Surrogate-model predictions for known or invented materials (not first-principles results):

We ran ML-r2SCAN+rVV10 on RbYGe5Se13 (P-3) and found that its modulus of rigidity is 11 GPa.

We ran ML-DFT-r2SCAN on Hf4Sc15N20 (10-10) (P-3m1) and found that its work function φ is 3.3 eV.

We ran ML-RPBE on the (001) surface of Sm4MoTi3 (Pmm2) and found that its NH adsorption energy (RPBE) is -1.3 eV.

We ran ML-r2SCAN+rVV10 on MgBr2 (11-28) (P6_3mc) and found that its γ_surf is 0.3 J/m^2.

When R-3m Bi2Te2S(0001) with a P-6m2 MoP(0001) overlayer is calculated with ML-r2SCAN+rVV10 with HSE06 band edges (remark: this method failed a lab check), the Schottky barrier Φ_n is -0.7 eV.

When a Te antisite on the Zn site (TeZn) in Zn3Se2Te (Cc) is calculated with ML-DFT-HSE06 (remark: further charges may be stable), the (0/1-) defect level above the top of the valence band is 1.6 eV.

When MgIr2Ga3 (Cmmm) is calculated with ML-DFT-r2SCAN, the predicted bandgap energy is 0.0 eV.

When a Li vacancy (VLi) in LiScGeO4 (P4_122) (in the growth limit that most favours this defect) is calculated with ML-r2SCAN with HSE06 band edges (remark: further charges may be stable), the energy of defect formation with the Fermi level at the gap centre is 0.8 eV.

We ran ML-DFT-HSE06 on a Si vacancy (VSi) in SrAlSiN3 (Pmn2_1) (remark: further charges may be stable) and found that its (1+/0) defect level above the top of the valence band is 1.5 eV.

When TbPd2Ge2 (P4/nmm) is calculated with ML-DFT-r2SCAN, the ω_p is 5.1 eV.

When LiTaSF4 (P4/nbm) is calculated with ML-DFT-r2SCAN, the average electron effective mass is 4 mₑ.

We ran ML-DFT-r2SCAN on Ge5Te2S8 (P-4) and found that its r2SCAN-calculated ε_inf is 5.8.